However they are worded, all statements below give machine-learned estimates of the named method's results, not calculations or measurements. Some random noise has been added.

Method: ML-r2SCAN; property: relaxed film-substrate work of separation; structure: an interface holding C impurities at 6.8e14 cm⁻² between Sb(0001) and Ti-ended Ti2SnC(0001) (211 MAX structure) (remark: not checked against measurements); value: about 0.6 J/m².
Here the relaxed separation work for the K(110)/calcium hexaboride-type LaB6(111) stack with 6.7 atoms/nm² of Cl between the layers (remark: this method has passed no lab check, and failed one on pairs that react) is given by ML-r2SCAN+rVV10 as about 0.80 J/m2.
For In at a site normally held by Si placed at the amorphous Y0.6B0.4O1.5-on-Si(001) interface (remark: an idealized interface; a learned potential made the glass), we find the ML-r2SCAN best-site segregation energy (interface minus semiconductor interior) to be -0.58 eV.
For monolayer MoS2 with a single S adatom sitting right next to one Sc atom adsorbed on the sheet, the pair binding energy (neutral charge states, negative if unbound) at the ML-HSE06 level of theory is 3.8 eV.
According to ML-r2SCAN, the work of separation after relaxation for anti-CdI2-type Ta2C(01-11) coated with Al3Sc(111), with Cl at 1/3 monolayer coverage at the boundary (remark: not checked against measurements) equals 0.19 J/m2.
Our ML-HSE06 estimate of the binding energy (neutral pair relative to its separate neutral parts, positive if bound) for the nearest-neighbour configuration of Br substituting for S and one Mo atom in an interstitial position in WS2 (P63/mmc) is 0.5 eV.
This section concerns the 1NN complex of a single Ca atom replacing Mo with a single Ru adatom in monolayer MoSe2, whose neutral-state binding energy in ML-HSE06 is 1.7 eV.
In the case of one Nb atom in an interstitial position trapped by a monovacancy with four S substituted in its first shell in Ge (Fd-3m), the sequential binding energy (energy with which the preformed neutral cluster holds one further neutral interstitial) from ML-HSE06 is about 2.2 eV.
If ML-r2SCAN is used for TiN(001)/HfC(001) (rock salt structure) with an amount of B equivalent to 0.40 ML between film and substrate (remark: not checked against measurements), the resulting relaxed adhesion energy (work per area to split the interface, minimized over which surface keeps the impurity) is 1.6 J/m².
Modelling Ga(010) deposited over 6.3 atoms of Zr per square nanometre on MgF2(100) (rutile structure) (remark: not checked against measurements) with ML-r2SCAN, one finds that the relaxed adhesion energy (work per area to split the interface, minimized over which surface keeps the impurity) is about 0.41 J/m².
